Formula & Symmetry & System & Theory & Result \\
\hline
Co$_{12}$Ir$_{17}$ & I$\bar{4}$3m, no. 217 & (1 0 0) slab & ML-DFT (r2SCAN) & r²SCAN adsorption energy of O -0.16 eV \\
Yb$_4$CAs$_3$ & P3$_1$, no. 144 & (01$\bar{1}$2) slab & ML-RPBE & CO adsorption energy (RPBE) -0.92 eV \\
CaNiIn$_4$ & Pmma, no. 51 & (0 0 1) slab & ML-DFT (r2SCAN) & r²SCAN adsorption energy of H -0.16 eV \\
Ag$_2$RhAuSb$_2$ & I$\bar{4}$2d, no. 122 & (1 1 0) slab & ML-RPBE & RPBE adsorption energy of H -0.01 eV \\
Mo$_3$Ge$_2$ & I4/mcm, no. 140 & (2 1 1) slab & an ML model of the study of adsorption in HSE06 (starting from r2SCAN's structures) & HSE06-calculated oxygen adsorption energy ΔE_O -1.08 eV \\
Sc5Sn4 & P63/mcm & (10-12) surface & an ML model of the study of adsorption in HSE06+D4 (starting from r2SCAN's structures) & energy of adsorption of CO from the D4-corrected HSE06 hybrid functional -2.32 eV \\
CoNi6Pd & P-3m1 & (0001) surface & ML-DFT (r2SCAN) & r²SCAN adsorption energy of Cl -1.12 eV \\
Y$_5$ScIn$_6$ & Immm, no. 71 & (0 1 1) slab & an ML model of the study of adsorption in HSE06 (starting from r2SCAN's structures) & HSE06-calculated hydrogen adsorption energy ΔE_H -0.73 eV \\
NaNiUS$_3$ & Cmcm, no. 63 & (1 0 0) slab & ML-RPBE & RPBE adsorption energy of N 0.94 eV \\
CaAgSi & P$\bar{6}$m2, no. 187 & (11$\bar{2}$1) slab & ML-RPBE & RPBE adsorption energy of O -1.45 eV \\
K2CdGeS4 & I-42m & (103) surface & ML-RPBE & RPBE adsorption energy of N 2.13 eV \\
Tc$_2$CoRu & Cmcm, no. 63 & (1 3 0) slab & an ML model of the study of adsorption in HSE06 (starting from r2SCAN's structures) & HSE06-calculated hydrogen adsorption energy ΔE_H -0.91 eV \\